These calculated values have been blurred a little, so none is exact

1. alpha-quartz GeO<sub>2</sub> [P3<sub>1</sub>21], Al-Y pair (Al<sub>Ge</sub>–Y<sub>Ge</sub>): approximate HSE06 (remark: Al_Ge–Y_Ge can rearrange into a lower defect) (0/−) defect level below the bottom of the conduction band 2.2 eV